A machine-learned model estimated all of the following values to approximate the stated functional; they are not calculations or measurements. Some random noise has been added.

The ML-predicted HSE06 number for the complex binding energy (sum of the two neutral formation energies minus that of the neutral pair) of the nearest-neighbour pair of W substituting for Hf and an extra vanadium atom between lattice sites in polar orthorhombic HfO2 is 5.1 eV.
Entry for the Se_N substitutional defect immediately neighbouring substitutional Sb on the N site in β-Si3N4: ML-predicted HSE06 neutral complex binding energy = about 1.1 eV.
In ML-predicted HSE06, the pair binding strength (energy by which the neutral pair lies below its separate neutral constituents) associated with the first-neighbour pair formed by P at a site normally held by O and a single Co interstitial in cuprite Cu2O is 1.99 eV.
Based on ML-predicted HSE06, the pair stabilization energy (energy saved by combining two neutral defects into a neutral complex) for Zr substituting for In immediately neighbouring Ba occupying one Zn site in crystalline InGaZnO4, with Ga and Zn ordered in rows is estimated at 1.0 eV.
ML-predicted HSE06 pair binding energy (neutral charge states, negative if unbound) for N occupying one S site and Mn at an interstitial site in adjacent positions in the WS2 (P63/mmc) lattice: 2.4 eV.
The table lists the ML-predicted HSE06 pairing energy (isolated neutral defects minus neutral pair, positive if bound) for Li occupying one Ge site and Cu occupying one Ge site in adjacent positions in the rutile GeO2 lattice as 0.4 eV.
In ML-predicted HSE06, the pairwise binding energy associated with SiC (P63mc) with interstitial Cl sitting right next to the N-on-C substitution (remark: all defects neutral) is about 2.43 eV.
[ML-predicted HSE06] The pairwise binding energy for a defect pair in TiO2 (P42/mnm) with one Nb atom in an interstitial position next to the S interstitial (remark: all defects neutral) is 2.44 eV.
With the ML-predicted HSE06 functional, the defect-pair binding energy (all species neutral, positive for attraction) for a single As vacancy directly beside the In-on-B substitution in zinc-blende BAs works out to 3.5 eV.
With exchange and correlation described by ML-predicted HSE06, the pair binding energy for a defect pair in zinc-blende GaP with La substituting for Ga next to one N atom in place of a host P atom (remark: all defects neutral) is about 1.6 eV.
The ML-predicted HSE06 functional places the neutral binding energy (referenced to the two isolated neutral defects, positive if pairing is favoured) for a pair of adjacent defects in fluorite CeO2 comprising an extra Co atom between lattice sites and C on the Ce sublattice at 3.87 eV.
For the binding energy (neutral pair relative to its separate neutral parts, positive if bound) for the first-neighbour pair formed by substitutional Si on the N site and one Ru atom in an interstitial position in cubic BN, the ML-predicted HSE06 value is 4.38 eV.
Within ML-predicted HSE06, the pair binding energy (neutral charge states, negative if unbound) for zircon, ZrSiO4 with substitutional P on the Zr site sitting right next to Zn at an interstitial site comes to about 4.2 eV.
